* Ca2ScSbO6 (P21/c): ML-r²SCAN F_vib including zero-point energy at 600 K -43 meV atom⁻¹
* GeMg₆Se₈Sn (P1̄, No. 2): ML-r2SCAN+rVV10 F_vib including zero-point energy at 600 K -171 meV atom⁻¹
* Nb₃PtSi (Cmcm, No. 63): ML-r²SCAN F_vib including zero-point energy at 600 K -135 meV atom⁻¹
* MnO2 (P42/m): ML-r2SCAN+U F_vib including zero-point energy at 600 K 1 meV atom⁻¹
* barium calcium niobium fluoride BaCa₇Nb₈F₄₈ (P3̄, No. 147): ML-r²SCAN F_vib including zero-point energy at 600 K -110 meV atom⁻¹
* sodium triniobate (C2/c, No. 15): ML-r²SCAN F_vib including zero-point energy at 600 K -43 meV atom⁻¹
* La2CuSe4 (P21/c): ML-r²SCAN F_vib including zero-point energy at 600 K -207 meV atom⁻¹
* intermetallic Rh₂CoSn (I4/mmm, No. 139): ML-r²SCAN F_vib including zero-point energy at 600 K -160 meV atom⁻¹
* Li2FeF5 (C2/m): ML-r2SCAN+U F_vib including zero-point energy at 600 K -66 meV atom⁻¹
* intermetallic BaPd₂Sn₂ (P4/mmm, No. 123): ML-r²SCAN F_vib including zero-point energy at 600 K -242 meV atom⁻¹
* AlMgNO (Pca2₁, No. 29): ML-r²SCAN F_vib including zero-point energy at 600 K 11 meV atom⁻¹
* intermetallic YGa (C2/m, No. 12): ML-r²SCAN F_vib including zero-point energy at 600 K -185 meV atom⁻¹
* protactinium indium iron oxide Pa₁₄InFeO₃₈ (P2/m, No. 10): ML-r²SCAN F_vib including zero-point energy at 600 K -70 meV atom⁻¹
* Al₃BrHf₃Na₄O₁₂ (P4̄3n, No. 218): ML-r²SCAN F_vib including zero-point energy at 600 K -58 meV atom⁻¹
* In₂P₂S₆ (Immm, No. 71): ML-r²SCAN F_vib including zero-point energy at 600 K -137 meV atom⁻¹
* Ca6N2S3 (I4/mmm): ML-r2SCAN+rVV10 F_vib including zero-point energy at 600 K -104 meV atom⁻¹
* cerium cadmium scandium oxide CeCd₂ScO₆ (P3₂, No. 145): ML-r²SCAN F_vib including zero-point energy at 600 K -86 meV atom⁻¹
* Cu₂InS₂Se₂Si (P1, No. 1): ML-r²SCAN F_vib including zero-point energy at 600 K -152 meV atom⁻¹
* CuGeNiS₄ (Imma, No. 74): ML-r²SCAN F_vib including zero-point energy at 600 K -106 meV atom⁻¹
* intermetallic Ti₂BePdBi₂ (I4̄2d, No. 122): ML-r²SCAN F_vib including zero-point energy at 600 K -149 meV atom⁻¹
* YWN3 (C2221): ML-r²SCAN F_vib including zero-point energy at 600 K -45 meV atom⁻¹
* Hf2Ag8SeS7 (I-42m): ML-r2SCAN+rVV10 F_vib including zero-point energy at 600 K -207 meV atom⁻¹
* TiCa2Te4 (R-3m): ML-r2SCAN+rVV10 F_vib including zero-point energy at 600 K -205 meV atom⁻¹
* silver sodium copper fluoride Ag₂NaCuF₆ (Fm3̄m, No. 225): ML-r²SCAN F_vib including zero-point energy at 600 K -139 meV atom⁻¹
* calcium ruthenium cobalt oxide Ca₂RuCoO₅ (Pnma, No. 62): ML-r2SCAN+U F_vib including zero-point energy at 600 K -60 meV atom⁻¹
* yttrium iron aluminum oxide Y₃Fe₂Al₃O₁₂ (Ia3̄d, No. 230): ML-r2SCAN+U F_vib including zero-point energy at 600 K -20 meV atom⁻¹
* aluminum tantalate (Cmmm, No. 65): ML-r2SCAN+U F_vib including zero-point energy at 600 K -14 meV atom⁻¹
* MoO₇Sb₂V (C2, No. 5): ML-r2SCAN+U F_vib including zero-point energy at 600 K -56 meV atom⁻¹
* calcium gold antimonide Ca₈AuSb₅ (I4̄, No. 82): ML-r2SCAN+rVV10 F_vib including zero-point energy at 600 K -202 meV atom⁻¹
* Ca₅O₁₅Se₂Si₂ (Fmmm, No. 69): ML-r2SCAN+rVV10 F_vib including zero-point energy at 600 K -26 meV atom⁻¹
* Ca2AgAlO5 (R-3m): ML-r2SCAN+U F_vib including zero-point energy at 600 K -53 meV atom⁻¹
* La2ReSO4 (C2/m): ML-r²SCAN F_vib including zero-point energy at 600 K -85 meV atom⁻¹